amorphous Zr0.77Si0.23O1.61N0.26 was studied in ML-r2SCAN+rVV10 (remark: a learned potential made the glass), where its mass density equals 4.87 g cm⁻³.
Within ML-DFT (r2SCAN), Co78Nb10B12 glass (at.%) (remark: a learned potential made the glass) is found to have a mass density of 8.62 g cm⁻³.
amorphous La2O3–Ta2O5–PbO (47.7 mol% La2O3, 32.4 mol% Ta2O5, 19.8 mol% PbO) was studied in ML-r2SCAN+rVV10 (remark: a learned potential made the glass), where its mass density equals 7.25 g cm⁻³.
Within ML-DFT (r2SCAN), Co47Ba14B39 glass (at.%) (remark: a learned potential made the glass) is found to have a mass density of 6.27 g cm⁻³.